Neural-network predictions for real and hypothetical materials:

Calculations on Sc<sub>4</sub>ZrV<sub>2</sub>Co<sub>8</sub> [#123] with ML-r2SCAN yield a heat of formation of -0.25 eV/atom.
With ML-r2SCAN, we obtain for Sc<sub>3</sub>Na<sub>2</sub>Hf<sub>2</sub> [#65] a free-carrier plasma frequency of 2.37 eV.
Calculations on LiCd2InS4 [I-42m] with ML-r2SCAN+rVV10 yield a direction-averaged phonon thermal conductivity of the isotopically pure crystal at room temperature from the Boltzmann transport equation with r2SCAN of 7.1 W m-1 K-1.
Calculations on amorphous Zr<sub>0.73</sub>B<sub>0.13</sub>Si<sub>0.14</sub>O<sub>x</sub> with ML-r2SCAN with HSE06's shift (remark: a learned potential made the glass; this method failed a lab check) yield an estimated optical band gap (Tauc) of 5.24 eV.
With ML-r2SCAN, we obtain for the (001) surface plane of Sr<sub>3</sub>La<sub>3</sub>Zn<sub>29</sub>Si<sub>12</sub> [#140] an E<sub>vac</sub> − E<sub>F</sub> of 3.53 eV.
Calculations on LaNi<sub>2</sub>Ge [#166] with ML-r2SCAN yield a G of 33.9 GPa.
With ML-r2SCAN with HSE06 band edges, we obtain for the point defect La<sub>i</sub> in La<sub>2</sub>BeSiO<sub>6</sub> [#225] (in the growth environment that most promotes this defect) (remark: further charges may be stable) a defect formation energy E^f for a mid-gap Fermi level of 8.03 eV.
With ML-HSE06, on the structure from r2SCAN+U, we obtain for NaLaTi<sub>2</sub>O<sub>6</sub> (sodium lanthanum titanate) [#31] an ε<sub>∞</sub> of 5.16.
Calculations on Sc<sub>2</sub>Se [#12] with ML-r2SCAN yield a free-carrier plasma frequency of 1.95 eV.
Calculations on NaErS<sub>2</sub> (10-11)/cubic CdS (100), lattice match 2 with ML-r2SCAN+rVV10 (remark: this method failed a lab check) yield an interfacial work of separation of 0.84 J m⁻².
With ML-r2SCAN+rVV10, we obtain for Na<sub>3</sub>SbSe<sub>4</sub> (sodium selenoantimonate) [#31] a B<sub>0</sub> of 20.0 GPa.
With ML-r2SCAN with HSE06 band edges, we obtain for the point defect Zr<sub>Ti</sub> in TiO<sub>2</sub> (titanium dioxide) [#141] (in the growth environment that most promotes this defect) (remark: further charges may be stable) a defect formation energy E^f for a mid-gap Fermi level of 0.46 eV.